CoGa3/CdTe (110) metal-semiconductor junction
functional: ML-r²SCAN
interfacial energy: 0.83 J/m^2

AlSb0.125As0.875–Al0.625Ga0.375As0.5Sb0.5 heterointerface on a (110) InP substrate
functional: ML-HSE06 + spin-orbit coupling
remark: this method failed a lab check
valence band offset of AlAs0.875Sb0.125 with respect to Al0.625Ga0.375As0.5Sb0.5: -0.40 eV

Zn2Cd2SSe3 (space group C2, monoclinic)
functional: ML-r²SCAN
formation enthalpy: -0.81 eV atom⁻¹

amorphous Al73P19Hf8 oxide
functional: ML-r2SCAN+rVV10
remark: a learned potential made the glass
elastic modulus: 125 GPa

Sc4As2Te3 (space group Cm, monoclinic)
functional: ML-r2SCAN+rVV10
predicted bandgap: 0.00 eV

Pt8PdGa3(0001) surface (space group R3m, rhombohedral)
functional: ML-RPBE
E_ads of CH3 (RPBE): 0.86 eV

Ru3Hf2Y (space group P4/mmm, tetragonal)
functional: ML-r²SCAN
compression modulus: 173 GPa

amorphous Sb0.8Ta0.2O2.5 on GaN
functional: ML-r2SCAN with hybrid band edges
remark: a learned potential made the glass; this method failed a lab check
conduction band offset (Sb0.8Ta0.2O2.5 relative to GaN): -0.04 eV

amorphous Hf63Zr28Cu9 oxide
functional: ML-r²SCAN
remark: a learned potential made the glass
static dielectric constant: 20.7

strontium lutetium oxide (SrLu2O4) (space group Cmcm, orthorhombic)
functional: ML-r²SCAN
remark: without LO-TO splitting
highest-frequency Γ mode without LO–TO splitting: 612 1/cm

calcium thiosilicate (Ca2SiS4) (space group Pnma, orthorhombic), substitutional F impurity at the S site (F_S)
functional: ML-r2SCAN with HSE06 band edges
remark: further charges may be stable
(+1/0) thermodynamic transition level above the valence band edge: 2.62 eV

Fd-3m Ge(100) on F-43m CdTe(100)
functional: ML-r2SCAN+rVV10
remark: this method failed a lab check
work of separation: 0.99 J/m^2

monolayer BiOBr on Bi(01-12)
functional: ML-r2SCAN+rVV10
unrelaxed work of adhesion: 0.25 J/m^2

TiAlPt (space group I4/mmm)
functional: ML-r²SCAN
predicted bandgap: 0.00 eV

V (110) on top of CdF2 (111)
functional: ML-r2SCAN+rVV10 with HSE06 band edges
n-type barrier height: 0.17 eV

Na2MgSiO4 (space group Pc)
functional: ML-HSE
remark: without LO-TO splitting
highest-frequency Γ mode without LO–TO splitting: 956 1/cm